Estimates for ideal, clean interfaces

crystal & theory & remark & interface separation energy [J/m²] \\
\hline
tetragonal TaRu(101) on top of cubic MgO(100) & surrogate r²SCAN+rVV10 & this method failed a lab check: work of separation & 1.73 \\